Surrogate-model predictions

orthorhombic BaSiN₂(010) covered by cubic TbMg(100) | ML-r²SCAN+rVV10 (remark: this method failed a lab check: work of separation) | ideal work of separation: 1.12 J/m^2
cubic Ag(111) covered by trigonal Ag₂F(101̄0) | ML-r²SCAN+rVV10 | ideal work of separation: 1.47 J/m^2
orthorhombic SrV₂O₆(100) covered by tetragonal NbGa₃(101) | ML-r²SCAN+rVV10 (remark: this method failed a lab check: work of separation) | ideal work of separation: 0.87 J/m^2
tetragonal Cu₂ZnSnSe₄(100) covered by cubic AlAs(100) | ML-r²SCAN+rVV10 | ideal work of separation: 2.23 J/m^2
Pnma NiSi(111) on P6/mmm TiB2(0001) | ML-r²SCAN+rVV10 | ideal work of separation: 5.05 J/m^2
trigonal Pr₂O₂Se(0001) covered by tetragonal Ti₅Se₄(100) | ML-r²SCAN+rVV10 (remark: this method failed a lab check: work of separation) | ideal work of separation: 0.69 J/m^2
orthorhombic CoAsS(100) covered by cubic TbN(100) | ML-r²SCAN+rVV10 | ideal work of separation: 1.17 J/m^2
rhombohedral Ga₇Te₁₀(011̄2) covered by cubic Cs₂ZrCl₆(110) | ML-r²SCAN+rVV10 | ideal work of separation: 0.26 J/m^2
cubic BeS(110) covered by SiO₂(001) (P4₁2₁2) | ML-r²SCAN+rVV10 | ideal work of separation: 1.39 J/m^2
tetragonal NbTe₄(100) covered by tetragonal Ti₅Si₄(101) | ML-r²SCAN+rVV10 | ideal work of separation: 1.78 J/m^2
rhombohedral NaNO₃(112̄0) covered by hexagonal BaAg₅(101̄0) | ML-r²SCAN+rVV10 (remark: this method failed a lab check: work of separation) | ideal work of separation: 0.92 J/m^2
Fm-3m LaBi(100) on P6/mmm BaAg5(11-21) | ML-r²SCAN+rVV10 | ideal work of separation: 1.11 J/m^2